Estimated by a model fitted to DFT

{"compound": "CoPt(101)/RbTbSe2(11-20)", "method": "estimated r2SCAN+rVV10", "remark": "this method failed a lab check: work of separation", "work of separation per unit area [J/m²]": 1.5}
{"compound": "Fd-3m ZrMo2(110) on P63/mcm Nb5N6(10-10)", "method": "estimated r2SCAN+rVV10", "work of separation per unit area [J/m²]": 4.16}
{"compound": "Sr2NBr(0001)/Cs2TeBr6(111)", "method": "estimated r2SCAN+rVV10", "work of separation per unit area [J/m²]": 0.27}
{"compound": "RuTe2(100)/tetragonal BaTiO3(100)", "method": "estimated r2SCAN+rVV10", "work of separation per unit area [J/m²]": 0.52}